Estimates, from a fitted model

For each compound: ML-estimated direct gap [electron volts]; ML-estimated energy gap [eV]
LaTlTe2 | 1.53, 1.26
AgIn0.97Sn0.03O2 | 2.95, 2.85
ZnAl1.4Co0.6O4 | 4.14, 3.46
BiAsPb2O6 | 3.53, 2.93
Co2.93Ni0.07O4 | 1.87, 1.49
Sr3N2 | 1.47, 0.99
CeY0.15Ho2.85S6 | 1.42, 1.47
AgH | 2.63, 2.02
AlK3N2 | 2.45, 1.84
Sn0.1Ge0.9S | 1.54, 1.51
Ge0.87Sn0.13S | 1.54, 1.50
BiCdAsS | 0.93, 0.72
SnZn2N2 | 1.58, 1.25
WScN3 | 2.39, 1.74
K2TeC2 | 3.14, 2.97
SiAl4Sn4 | 1.00, 0.79
CuScMnS3 | 1.85, 1.81
Bi0.77Sb1.23S3 | 1.51, 1.41
NiAl2Se4 | 1.39, 1.32